Predictions of a model fitted to DFT for materials that may not exist

Q: What does ML-DFT-r2SCAN give for Zn<sub>4</sub>Cu<sub>2</sub>Y<sub>3</sub> (space group P-3m1, No. 164)?
A: The ρ<sub>0λ</sub> product is 16.7 ×10⁻¹⁶ Ω m².

Q: What does ML-r²SCAN+rVV10 give for Sc2LiRb3Cl9 (space group Cm, No. 8)?
A: The ρ<sub>0λ</sub> product is 107 ×10⁻¹⁶ Ω m².

Task: estimate the ML-DFT-r2SCAN result for Ga<sub>2</sub>AgMg (space group Cmcm, No. 63).
Answer: ρ<sub>0λ</sub> product 14.0 ×10⁻¹⁶ Ω m²

Q: What does ML-DFT-r2SCAN give for Rh<sub>3</sub>Ge<sub>2</sub>Sb (space group P6<sub>3</sub>/mcm, No. 193)?
A: The ρ<sub>0λ</sub> product is 12.4 ×10⁻¹⁶ Ω m².